Values estimated by a neural network for possibly hypothetical materials.

Compound	Space group	Case	Method	Remark	(−1/0) level relative to the valence band maximum [eV]
Al$_2$SiSe	I-42d, #122	Pt$_\text{Si}$ center	ML-HSE06 hybrid DFT	further charges may be stable	1.4
AlSe	P6$_3$mc, #186	Cl$_\text{Se}$ center	ML-HSE06 hybrid DFT	further charges may be stable	1.6
ordered ZnTe$_{0.5}$S$_{0.5}$	Cm, #8	N$_\text{Te}$ center	ML-r2SCAN with HSE06 band edges	further charges may be stable	0.0
Ba$_2$ZnAs$_2$	Ibam, #72	C$_\text{As}$ center	ML-HSE06 hybrid DFT	further charges may be stable	0.5
Ta2Pd3Se8	Pbam	Mo on Ta's site	ML-r2SCAN with HSE06 band edges	further charges may be stable	1.2
BaSnS$_3$	Pnma, #62	Al$_\text{Sn}$ center	ML-r2SCAN+rVV10 with HSE06 band edges	further charges may be stable	0.5
half-Heusler ZrRhSb	-	v$_\text{Rh}$ center	ML-r2SCAN with HSE06 band edges	further charges may be stable	1.2
CuInSeS	Cc, #9	Cl$_\text{S}$ center	ML-DD-RSH-CAM	further charges may be stable	1.7
ZrO$_2$	P2$_1$/c, #14	Nb$_\text{Zr}$ center	ML-r2SCAN meta-GGA	further charges may be stable	4.3
ordered BeGe$_{0.5}$Si$_{0.5}$P$_2$	I-4, #82	C$_\text{P}$ center	ML-DD-RSH-CAM	further charges may be stable	0.1
CaMgGe	Pnma	Mg vacancy	ML-r2SCAN with HSE06 band edges	further charges may be stable	0.0
RaSr$_3$O$_4$	Cmmm, #65	v$_\text{Sr}$ center	ML-HSE06 hybrid DFT	further charges may be stable	0.4